Surrogate-model predictions

cubic YSb (100) on cubic NdSe (100) by ML-estimated r2SCAN+rVV10 → ideal work of separation (W_sep) 1.3 J/m2